However they are worded, all statements below give machine-learned estimates of the named method's results, not calculations or measurements. Some random noise has been added.

Checked the ML-predicted r2SCAN segregation energy (negative when the best interface site is more stable than a site inside the semiconductor) for the Ga/Si(111) heterointerface hosting the Pt interstitial (remark: an idealized interface) and got -3.0 eV.
The table lists the ML-predicted HSE06 binding energy (separated minus paired, all defects neutral) for the W_i defect next to Ru at a site normally held by Ge in SiGe, ordered as zinc blende (the real alloy is random) as 1.6 eV.
Based on ML-predicted r2SCAN, the segregation energy (dopant energy at the best interface site minus that inside the semiconductor) for the Bi/Si(001) heterointerface hosting interstitial N (remark: an idealized interface) is estimated at -2.0 eV.
The ML-predicted HSE06 data give the pairing energy (isolated neutral defects minus neutral pair, positive if bound) for the 1NN complex of one Pt atom in an interstitial position with a single Ba atom replacing Si in Si (Fd-3m) as 3.05 eV.
ML-predicted r2SCAN | interstitial Au in the interfacial region of Pt/Si(110) (remark: an idealized interface) | dopant segregation energy (positive if the dopant prefers the semiconductor interior to every interface site) | -2.66 eV
When P at a site normally held by Ge adjacent to Ba occupying one Ge site in Ge is treated with ML-predicted HSE06, the complex binding energy (sum of the two neutral formation energies minus that of the neutral pair) is 1.91 eV.
Going by ML-predicted HSE06, the binding energy (neutral pair relative to its separate neutral parts, positive if bound) for Ni substituting for Mg and Hf on the Mg sublattice in adjacent positions in the MgO (Fm-3m) lattice should be 2.6 eV.
Within the ML-predicted HSE06 approximation, the sequential binding energy (energy with which the preformed neutral cluster holds one further neutral interstitial) for the defect in silicon made by adding an extra Cl atom between lattice sites to a vacant site bordered by three Ge in substitutional positions takes the value 3.6 eV.
In ML-predicted HSE06, the capture energy (drop in energy on adding one neutral interstitial to the neutral cluster) associated with the Au_i defect attached to the vacancy-centred Sn3V cluster in silicon is 3.50 eV.
Question: For SiGe, ordered as zinc blende (the real alloy is random) with Zr substituting for Ge sitting right next to Ru on the Si sublattice, what is the binding energy (neutral pair relative to its separate neutral parts, positive if bound) in ML-predicted HSE06? Answer: 1.73 eV.
Question: For the Ti interstitial at the interface of CoSi2 on Ge(111) (remark: an idealized interface), what is the interface segregation energy in ML-predicted r2SCAN? Answer: -3.22 eV.
This section concerns the vacancy-dopant cluster Se4V in Si (Fd-3m) with an extra N atom between lattice sites attached (remark: all defects neutral), whose stepwise interstitial binding energy in ML-predicted HSE06 is 0.0 eV.
Estimated pair binding strength (energy by which the neutral pair lies below its separate neutral constituents) for substitutional B on the Cu site and Cl at an interstitial site on neighbouring sites in Cu2O (Pn-3m) (ML-predicted HSE06): 3.2 eV.
Note that the ML-predicted HSE06 association energy (energy released on pairing, with all species neutral) for a complex of the Ti_Zn substitutional defect and one In atom in place of a host Zn atom at nearest-neighbour separation in zinc-blende ZnTe is 0.9 eV.
ML-predicted HSE06 puts the interstitial-to-cluster binding energy for an extra Ag atom between lattice sites attached to a vacancy decorated with four In on adjacent substitutional sites in germanium (remark: all defects neutral) at 1.7 eV.
[ML-predicted HSE06] The pairing energy (isolated neutral defects minus neutral pair, positive if bound) for La on the Si sublattice and P on the Ge sublattice on neighbouring sites in SiGe is 2.4 eV.
The table lists the ML-predicted r2SCAN+rVV10 interfacial work of separation for an interface holding 1/2 ML of C between Zn(0001) and TaB(111) (CrB structure) (remark: this method has passed no lab check, and failed one on pairs that react) as 1.2 J/m².
